Estimates for ideal, clean interfaces

| Crystal | Theory | Remark | Interfacial work of separation [J/m2] |
|---|---|---|---|
| tetragonal NbP(001) on monoclinic ZrO₂(111̄) | ML-r2SCAN+rVV10 | this method failed a lab check: work of separation | 2.34 |
| orthorhombic W₂C(010) on tetragonal Ir₃Si(101) | ML-r2SCAN+rVV10 | - | 5.26 |
| P63/mmc PtSn(10-10) on P-3m1 BaMg2Sb2(0001) | ML-r2SCAN+rVV10 | this method failed a lab check: work of separation | 1.36 |
| MAX-phase Zr₂InN(0001) on L12 NbIr₃(100) | ML-r2SCAN+rVV10 | - | 6.3 |
| rutile CoF₂(100) on rhombohedral AlF₃(011̄2) | ML-r2SCAN+rVV10 | - | 1.45 |
| P4/mmm MnIr(110) on P6/mmm TaB2(0001) | ML-r2SCAN+rVV10 | - | 5.33 |
| cubic NbC(100) on hexagonal LaGa₂(101̄2) | ML-r2SCAN+rVV10 | - | 1.69 |
| K(110) on Si2N2O(010) (sinoite structure) | ML-r2SCAN+rVV10 | this method failed its lab check | 1.21 |
| rutile RuO₂(101) on hexagonal Co(0001) | ML-r2SCAN+rVV10 | - | 3.01 |
| hexagonal MoN(101̄1) on orthorhombic Ir₃Si₄(100) | ML-r2SCAN+rVV10 | - | 3.32 |
| hexagonal LaCu₂(0001) on monoclinic ScAl₃N₄(010) [wurtzite (11-20)] | ML-r2SCAN+rVV10 | this method failed a lab check: work of separation | 1.63 |
| cubic LaSe(100) on hexagonal AlB₂(0001) | ML-r2SCAN+rVV10 | - | 2.39 |